Estimates from a network trained on simulations for real and hypothetical materials (not simulated directly).

ML-r2SCAN+rVV10 with HSE06 band edges gives Cu3Au(111) on ScPO4(100) (zircon structure) an electron Schottky barrier of 2.20 eV.
ML-r2SCAN+rVV10 with HSE06 band edges predicts that the interface between Pb (001) and TiO2 (100) (rutile type) has an electron Schottky barrier of 0.32 eV.
ML-r2SCAN+rVV10 with HSE06 band edges predicts that the interface between K (110) and zircon-type YVO4 (100) has an electron Schottky barrier of 0.07 eV.
ML-r2SCAN+rVV10 with HSE06 band edges gives Rh(001) on HfGeO4(001) (scheelite structure) an electron Schottky barrier of 2.39 eV.
ML-r2SCAN+rVV10 with HSE06 band edges gives the interface between Pt (001) and scheelite-type SrMoO4 (001) an electron Schottky barrier of 1.60 eV.
ML-r2SCAN+rVV10 with HSE06 band edges predicts that Re(0001) on Li2CO3(001) (zabuyelite structure) has an electron Schottky barrier of 3.92 eV.
ML-r2SCAN+rVV10 with HSE06 band edges predicts that the interface between Os (0001) and TiO2-terminated cubic perovskite-type SrTiO3 (001) has an electron Schottky barrier of 0.44 eV.
ML-r2SCAN+rVV10 with HSE06 band edges predicts that the interface between Cu (001) and Si3N4 (10−10) (β-silicon nitride type) has an electron Schottky barrier of 3.64 eV.